Surrogate-model predictions.

When gadolinium arsenate (space group #14) is calculated with ML-DFT-r2SCAN, the electronic permittivity is 3.62.